# Properties predicted by machine learning for possibly hypothetical materials

Within an ML model of an optimally tuned hybrid with spin-orbit coupling, Ac3ScO6 (R-3) is found to have a predicted electronic band gap of 5.6 eV. A scandium-on-strontium substitution (Sc(Sr)) in SrMg2N2 (P-3m1) was studied in ML-HSE06 (remark: further charges may be stable), where its (1+/0) thermodynamic transition level above the valence band edge equals 2.8 eV. A neutral hafnium monovacancy (V(Hf)) in calcium hafnate (P4mm) (in the hafnium-rich limit) was studied in ML-r2SCAN, where its formation enthalpy equals 15.3 eV. La5Y2SiBi5 (I-42d) was studied in ML-r2SCAN+rVV10, where its ω_p equals 1.7 eV. Zn3InGaO6 (Cm) (temperature: 300) was studied in ML-r2SCAN, where its mean κ_lat at room temperature with no phonon–isotope scattering (r2SCAN phonon BTE) equals 21 W/(m K). InGaO3 (0001) covered by lead sulfide (100), fit 4 was studied in ML-r2SCAN+rVV10 (remark: this method failed a lab check), where its work of separation equals 0.6 J/m^2. Within ML-HSE06, the (001) surface of KSr2BiF8 (I4/mmm) (from the bulk band edges) is found to have an E_vac − E_VBM of 7.1 eV. Within ML-r2SCAN, TaAu2F3 (I41/amd) is found to have an ω_p of 3.6 eV.